Machine-learning estimates, not calculations

At the ML-predicted HSE06 level, a pair made of a Mn interstitial and a C interstitial in m-HfO₂ (remark: shallow levels aren't counted) shows a (+6/+5) thermodynamic transition level above the valence band edge of 1.75 eV. According to ML-predicted HSE06, a pair made of O-site N and O-site As in monoclinic ZrO₂ (remark: shallow levels aren't counted) has a (+2/+1) thermodynamic transition level above the valence band edge of 2.71 eV.